Surrogate-model predictions for real and hypothetical materials

* Ni2Sc2O5 in C2: ML-r2SCAN+U shifted to the HSE06 gap Δn(589 nm) 0.030
* USn(PO4)2 in C2/m: ML-r2SCAN shifted to the HSE06 gap Δn(589 nm) 0.063